These calculated values have been blurred a little, so none is exact

{"formula": "polar orthorhombic HfO2", "case": "extra, interstitial H atom beside C in place of one O atom", "xc": "approximate HSE06", "remark": "C_O–H_i(+5) may not be converged", "+5/+3 level relative to the VBM [eV]": 2.37}
{"formula": "diamond (C)", "case": "missing carbon atom", "xc": "approximate HSE06", "transition level for -1/-2 relative to the VBM [eV]": 4.85}